Surrogate-model predictions for known or invented materials.

Mn₂La₂GeSb₂O₁₄ in Cmc2₁, no. 36 | ML-r2SCAN meta-GGA | r²SCAN bandgap excluding SOC 2.03 eV
Mg2P2O7 in P42/ncm | ML-r2SCAN meta-GGA | r²SCAN bandgap excluding SOC 6.11 eV